{"compound": "tetragonal Co3 Cr6 Si7 Y3", "space_group": "I4cm", "method": "ML-DFT-r2SCAN", "electrical resistivity at 300 K [μΩ cm]": 130}